ML-r²SCAN+rVV10 gives Zr(0001) on TaN-terminated ε-TaN-structured TaN(11−21) (remark: this method failed a lab check) a work of separation of 3.98 J/m2.
ML-r²SCAN+rVV10 predicts that Pt3Sn(111) on MoB(112) (remark: this method failed a lab check) has a work of separation of 3.51 J/m2.
ML-r²SCAN+rVV10 predicts that CuPd(110) on ZrN(110) (remark: this method failed a lab check) has a work of separation of 3.33 J/m2.
ML-r²SCAN+rVV10 predicts that Nb(110) on VB(101) (remark: this method failed a lab check) has a work of separation of 4.76 J/m2.
ML-r²SCAN+rVV10 predicts that Rh(111) on WSi2(101) (remark: this method failed a lab check) has a work of separation of 4.77 J/m2.
ML-r²SCAN+rVV10 predicts that Rh(111) on NiGe(111) (remark: this method failed a lab check) has a work of separation of 3.67 J/m2.
ML-r²SCAN+rVV10 gives La(001) on Ga2O3(100) (β-gallia structure) (remark: this method failed a lab check) a work of separation of 1.82 J/m2.
ML-r²SCAN+rVV10 gives Cr(110) on 4H-structured SiC(11−20) (remark: this method failed a lab check) a work of separation of 3.66 J/m2.
ML-r²SCAN+rVV10 predicts that Ca(111) on RuB2(110) (remark: this method failed a lab check) has a work of separation of 2.86 J/m2.
ML-r²SCAN+rVV10 predicts that Nb(110) on HfGeO4(001) (remark: this method failed a lab check) has a work of separation of 2.74 J/m2.
ML-r²SCAN+rVV10 predicts that NiAl(110) on RhSi(110) (remark: this method failed a lab check) has a work of separation of 2.85 J/m2.
ML-r²SCAN+rVV10 predicts that Cu(111) on Ta2C(01−11) (remark: this method failed a lab check) has a work of separation of 3.41 J/m2.
ML-r²SCAN+rVV10 gives Ni(111) on C-terminated MoC(0001) (remark: this method failed a lab check) a work of separation of 5.95 J/m2.
ML-r²SCAN+rVV10 gives Ca(001) on Zr-terminated SrZrO3(010) (remark: this method failed a lab check) a work of separation of 1.47 J/m2.
ML-r²SCAN+rVV10 gives Pt3Sn(111) on Ti2N(111) (remark: this method failed a lab check) a work of separation of 3.42 J/m2.
ML-r²SCAN+rVV10 predicts that Ir(001) on Sn-ended CaSnO3(010) (orthorhombic perovskite structure) (remark: this method failed a lab check) has a work of separation of 2.41 J/m2.